Surrogate-model predictions

[surrogate r2SCAN+rVV10] Rh(111) on LiAlO2(100) (γ-LiAlO2 structure) (remark: this method failed a lab check: a work of adhesion's change between two substrates): work of separation = 0.77 J/m²
[surrogate r2SCAN+rVV10] P63/mcm Sc5Si3(10-10) on I-42d CuInS2(110) (remark: this method failed a lab check: work of separation): work of separation = 2.46 J/m²